CsSF₅ [Pnma] by ML-r²SCAN (remark: without LO-TO splitting) => maximum zone-center phonon frequency (no LO-TO splitting) 776 1/cm
CaFI [P4/nmm] by ML-r²SCAN (remark: without LO-TO splitting) => maximum zone-center phonon frequency (no LO-TO splitting) 348 1/cm
Fr₄Cd₃H₁₀ [Cmce] by ML-r²SCAN (remark: without LO-TO splitting) => maximum zone-center phonon frequency (no LO-TO splitting) 1547 1/cm
MnGeF₄ [C2/c] by ML-r2SCAN+U (remark: without LO-TO splitting) => maximum zone-center phonon frequency (no LO-TO splitting) 489 1/cm
Eu(IO₄)₃ [P6₃/m] by ML-PBEsol+U (remark: without LO-TO splitting) => maximum zone-center phonon frequency (no LO-TO splitting) 892 1/cm
PbLaCrZrO6 [Pc] by ML-r2SCAN+U (remark: without LO-TO splitting) => maximum zone-center phonon frequency (no LO-TO splitting) 718 1/cm
Rb8Li2Pu3Np3O24 [P-1] by ML-r²SCAN (remark: without LO-TO splitting) => maximum zone-center phonon frequency (no LO-TO splitting) 812 1/cm
Ho₄O₄(BO₃)Cl [P2₁/c] by ML-r²SCAN (remark: without LO-TO splitting) => maximum zone-center phonon frequency (no LO-TO splitting) 1213 1/cm
SnSi₂O₅ [P2₁/c] by ML-r²SCAN (remark: without LO-TO splitting) => maximum zone-center phonon frequency (no LO-TO splitting) 1172 1/cm
ordered CdSe₀.₇₅S₀.₂₅ [Pmn2₁] by ML-r2SCAN+rVV10 (remark: without LO-TO splitting) => maximum zone-center phonon frequency (no LO-TO splitting) 269 1/cm
ZnFeGa₄O₈ [Cm] by ML-r2SCAN+U (remark: without LO-TO splitting) => maximum zone-center phonon frequency (no LO-TO splitting) 707 1/cm
Ba₂Y₂Si₂O₉ [P2₁/c] by ML-r²SCAN (remark: without LO-TO splitting) => maximum zone-center phonon frequency (no LO-TO splitting) 1009 1/cm